# Predictions of a model fitted to DFT for possibly hypothetical materials

ML-HSE06 with spin-orbit coupling where it matters, averaged at 300 K, over all directions run on Sn2ZnCaP4 in I-4 finished: avg. mh* at the HSE06 level = 0.6 mₑ
ML-r2SCAN meta-GGA run on ordered K0.125Na0.875VO3 in Cc finished: hole eff. mass = 18 mₑ
ML-r2SCAN meta-GGA run on VAlSr2O6 in Fm-3m finished: hole eff. mass = 1.8 mₑ
ML-r2SCAN+rVV10 run on Si8H7BF3Cs in Pca2_1 finished: hole eff. mass = 2.2 mₑ
ML-r2SCAN meta-GGA run on Sr6AsP2H3 in P2_1/c finished: hole eff. mass = 2.1 mₑ
ML-r2SCAN meta-GGA run on NdOF in R-3m finished: hole eff. mass = 3.0 mₑ
ML-r2SCAN meta-GGA run on Ba2SrB2O6 in C2/m finished: hole eff. mass = 2.4 mₑ
an ML model of a calculation of effective masses (r2SCAN on HSE06's structure, without spin-orbit coupling) run on Sc3Al9Si3N16 in P31c finished: direction-averaged hole mass = 2.1 mₑ
ML-r2SCAN+rVV10 run on AlAuS2 in Cmme finished: hole eff. mass = 0.5 mₑ
ML-HSE06 with spin-orbit coupling where it matters, averaged at 300 K run on Cd3Ca9As12P4 in C2/m finished: avg. mh* at the HSE06 level = 0.5 mₑ
ML-r2SCAN+rVV10 run on PuCs2Br4I2 in C2/m finished: hole eff. mass = 2.1 mₑ
ML-r2SCAN+U run on VP4O12 in Pbcn finished: hole eff. mass = 14 mₑ
ML-r2SCAN meta-GGA run on FeMn8La7F48 in Cmc2_1 finished: hole eff. mass = 19 mₑ
ML-r2SCAN+rVV10 run on IrPCl2 in I4/mmm finished: hole eff. mass = 1.0 mₑ
ML-r2SCAN meta-GGA run on Os2AgNa4Ba3F21 in P-3 finished: hole eff. mass = 32 mₑ
ML-r2SCAN meta-GGA run on Mn3CeBa4O12 in P-1 finished: hole eff. mass = 6 mₑ
ML-r2SCAN meta-GGA run on Cu3BiRa2O6 in P4/mmm finished: hole eff. mass = 1.6 mₑ
ML-r2SCAN+rVV10 run on Al(CO3)F in P-3m1 finished: hole eff. mass = 3 mₑ
ML-r2SCAN+rVV10 run on Ca3InBi3 in P63/m finished: hole eff. mass = 0.4 mₑ
ML-r2SCAN+rVV10 run on AlLiGe5 in C2 finished: hole eff. mass = 0.27 mₑ
ML-r2SCAN+U+rVV10 run on Fe3MnRb4Br12 in P2_1/m finished: hole eff. mass = 10 mₑ
ML-r2SCAN meta-GGA run on Mg3Ba2O5 in Cmc2_1 finished: hole eff. mass = 4 mₑ
ML-r2SCAN meta-GGA run on Mg5(BO3)3F in Pnma finished: hole eff. mass = 6 mₑ
ML-r2SCAN+rVV10 run on Ca2Li2PN in P-6m2 finished: hole eff. mass = 0.6 mₑ
ML-r2SCAN+rVV10 run on In2Sr4Rb4Br4O7 in P-1 finished: hole eff. mass = 11 mₑ
ML-r2SCAN meta-GGA run on NH4BaPO4 in Pna2_1 finished: hole eff. mass = 9 mₑ
ML-r2SCAN meta-GGA run on ThAs2O7 in P2_1/c finished: hole eff. mass = 13 mₑ
ML-r2SCAN+U run on Co3ZnO7 in R-3 finished: hole eff. mass = 5 mₑ
ML-r2SCAN, averaged at 300 K, over all directions run on Rb2CN2 in C2/m finished: direction-averaged hole mass = 4 mₑ
ML-r2SCAN+rVV10 run on C23H45N3O3 in P1 finished: hole eff. mass = 17 mₑ
ML-r2SCAN+U run on MnK2P2O7 in P-42_1m finished: hole eff. mass = 21 mₑ
ML-r2SCAN+rVV10 run on Ga6ScLiCs2Te13 in Cc finished: hole eff. mass = 1.5 mₑ